Estimates, from a fitted model

For each compound: ML-estimated incompressibility [GPa]; ML-estimated heat of formation [eV/atom]; ML-estimated characteristic Debye temperature [kelvins]; ML-estimated mean atomic volume [Å³]; ML-estimated microhardness [HV]
Gd2 Ru7, 186 -0.11 270 16.6 447
hexagonal Ti<sub>0.4</sub>Nb<sub>0.6</sub>Ge<sub>2</sub> (P6<sub>2</sub>22), 143 -0.43 470 16.1 781
Mg4 Se9 Ta2, 42.8 -1.15 230 23 228
Sr2NiSi2Cu2S2, 81 -0.87 350 18.3 490
Tl2S3 (C2/c), 24.2 -0.23 140 26 65
In7 Mo2 Rb1 S10, 41.2 -0.75 210 24 250
Zr<sub>2.86</sub>N<sub>3.83</sub>O<sub>0.17</sub>, 214 -1.82 570 11.1 1964
As1 Bi1 Se2 Te1, 44.8 -0.20 180 27 102
Hf3 Sb1, 118 -0.52 180 22 541
CsLiGa2As2O9 (Pnma), 45.7 -2.00 340 15.1 479
Ga1 Se1 Si1, 38.2 -0.59 260 23 323
Ba1 H2 Na2 O6 P2, 39.5 -2.31 360 13.2 277
Ba1 O6 Pd1 W1, 86 -1.98 300 14.8 554
ZnMn1.6Cr0.4O4, 191 -2.07 520 10.6 912
F3 Ge1, 24.2 -2.40 250 14.8 228
N1 Y4, 67 -0.78 310 25 235
Sr(SnSb3)4, 41.7 -0.18 190 30 169
PrScSe3, 70 -2.05 260 25 275
Ca<sub>3</sub>MoNb<sub>0.75</sub>Ta<sub>0.25</sub>O<sub>8.5</sub>, 87 -2.96 430 13.2 501
BaZn3O4, 110 -2.09 370 14.0 560
Ni3MoO6, 161 -1.56 490 10.4 782
I3 K1 Mn1, 14.7 -1.16 120 37 60
Ag<sub>0.96</sub>Pt<sub>0.04</sub>, 111 0.00 230 17.0 159
Zr<sub>0.9</sub>Te<sub>0.1</sub>Br<sub>3.23</sub>, 11.4 -1.59 130 33 97